{"formula": "BiLa2Sb2", "sg": "Immm", "xc": "ML-r2SCAN+rVV10", "Fermi-level density of states [per eV per atom]": 0.449}
{"formula": "IrCr2BiO8", "sg": "Cmmm", "xc": "ML-DFT (r2SCAN)", "Fermi-level density of states [per eV per atom]": 0.182}